A fitted model's guesses for known or invented materials (not first-principles results).

Within an ML model of a dielectric-dependent hybrid + SOC, the junction between KTaO$_3$ and NaSbO$_3$, (001) orientation, at the in-plane lattice constant of BaZrO$_3$ (remark: this method failed a lab check) is found to have a valence band offset of KTaO$_3$ with respect to NaSbO$_3$ of 0.34 eV.
melt-quenched amorphous NbGaHfO$_x$N$_y$ (Nb:Ga:Hf = 63:19:18, O:N = 50:50) was studied in ML-r²SCAN with HSE06's shift (remark: a learned potential made the glass; this method failed a lab check), where its predicted band gap energy by the Tauc method equals 2.96 eV.
TiZrGe$_2$ (R$\bar{3}$m, No. 166) was studied in ML-r²SCAN, where its intraband plasma frequency equals 2.96 eV.
tetragonal SnO(001) covered by hexagonal Mg(10$\bar{1}$1) was studied in ML-r²SCAN+rVV10 with HSE06 band edges (remark: this method failed a lab check), where its Schottky barrier to the conduction band equals -0.23 eV.
amorphous Ga0.8Nb0.2O1.5 on 4H-SiC was studied in ML-r²SCAN with hybrid band edges (remark: a learned potential made the glass; this method failed a lab check), where its electron tunneling barrier equals -0.37 eV.
orthorhombic Ba$_3$P$_4$(010)/orthorhombic CuSbS$_2$(001), fit 2 was studied in ML-r²SCAN+rVV10 (remark: this method failed a lab check), where its work of separation equals 0.89 J m⁻².
Within ML-r²SCAN+U+rVV10, the (10-1) surface of Y2MoO6 (C2/c) is found to have an E$_{vac}$ − E$_{VBM}$ of 6.69 eV.
Cu$_2$Te$_2$Se$_6$ (C2/m, No. 12) was studied in ML-r²SCAN+rVV10, where its intraband plasma frequency equals 2.04 eV.
Within ML-r²SCAN+rVV10, CoAl(110) on V-ended V3Si(111) (A15 structure) (remark: this method failed a lab check) is found to have a work of separation of 3.84 J m⁻².
Within ML-r²SCAN, Ni$_4$MnO$_5$ (R$\bar{3}$m, No. 166) (temperature: 300) is found to have a r2SCAN-BTE orientationally averaged lattice thermal conductivity at room temperature in the isotopically pure limit of 14.5 W/(m K).
Zn$_2$VF$_6$ (P4$_2$/mnm, No. 136) was studied in ML-r²SCAN+U+rVV10 and HSE06, where its high-frequency dielectric constant ε$_∞$ equals 2.36.
Within ML-r²SCAN with HSE06 band edges, holmium incorporated on the tin sublattice in β-tin tetraborate (remark: further charges may be stable; 4f levels left out) is found to have a (1+/0) level relative to the valence band maximum of 3.81 eV.